ML-r2SCAN+U gives Sr$_2$CoCO$_3$F$_5$ [P2$_1$/c, monoclinic] a ΔE$_f$ of -2.95 eV/atom.
ML-r2SCAN+rVV10 gives a film of cubic ScS(100) on cubic HfO$_2$(110), lattice match 3 (remark: this method failed a lab check) a work of separation (WoS) of 1.27 J m-2.
ML-r2SCAN gives (HfO$_2$)$_{0.582}$(Y$_2$O$_3$)$_{0.206}$(La$_2$O$_3$)$_{0.121}$(Al$_2$O$_3$)$_{0.092}$ glass (remark: a learned potential made the glass) a dielectric constant κ (static) of 19.1.
ML-r2SCAN gives a HfRh$_3$/InAs(110) Schottky junction an energy per unit interface area of 0.56 J m-2.
ML-HSE06 gives Ag$_5$Cu$_3$YSe$_9$ [C222, orthorhombic] an estimated E$_g$ of 0.00 eV.
ML-r2SCAN predicts that the InRhLa$_2$ (100) surface [P2$_1$/m, monoclinic] has a surface formation energy of 0.74 J m-2.
ML-r2SCAN gives CoLaN$_2$ [Amm2, orthorhombic] a compression modulus of 137 GPa.
ML-r2SCAN with HSE06's shift predicts that (SnO$_2$)$_{0.525}$(ZrO$_2$)$_{0.383}$(Nb$_2$O$_5$)$_{0.093}$ glass (remark: a learned potential made the glass; this method failed a lab check) has an estimated Tauc-plot optical bandgap of 3.89 eV.
ML-HSE06 gives the Ge$_4$SiO$_4$Se$_6$ (101) surface [I$\bar{4}$, tetragonal] (from the bulk band edges) an ionization potential of 7.12 eV.
ML-r2SCAN gives PtY$_3$N$_2$ [P$\bar{3}$m1, trigonal] a compression modulus of 140 GPa.
ML-r2SCAN+rVV10 gives (SnO$_2$)$_{0.578}$(Al$_2$O$_3$)$_{0.156}$(SiO$_2$)$_{0.266}$ glass (remark: a learned potential made the glass) a mass density ρ$_m$ of 4.80 g/cm3.
ML-r2SCAN with HSE06's shift gives amorphous Sb41Si22Se37 (remark: a learned potential made the glass; this method failed a lab check) an estimated Tauc-plot optical bandgap of 0.73 eV.
ML-r2SCAN predicts that CoScAsTe [P3m1, trigonal] has a plasma energy ħω_p of 2.21 eV.
ML-HSE06 on a learned potential's paths gives vacancy-mediated O self-diffusion in SnSc$_2$O$_5$ [C2/c, monoclinic] (ion charge: -2, path: the easiest) a migration barrier E$_m$ of 0.94 eV.
ML-r2SCAN predicts that the Ta$_2$Tl$_2$O$_7$ (112) surface [Imma, orthorhombic] has an ionization potential of 6.16 eV.
ML-r2SCAN predicts that MoGd$_6$O$_{12}$ [R$\bar{3}$, rhombohedral] has a clamped-ion dielectric permittivity ε(∞) of 4.69.